Neural-network predictions for real and hypothetical materials

When Pd₃Sn on a ZnSe (001) substrate is calculated with ML-r2SCAN with HSE06 band edges (remark: this method failed a lab check), the Schottky barrier Φ_n is 1.19 eV.

When PdCu3 on ZnS(001) is calculated with ML-r2SCAN with HSE06 band edges (remark: this method failed a lab check), the Schottky barrier Φ_n is 1.55 eV.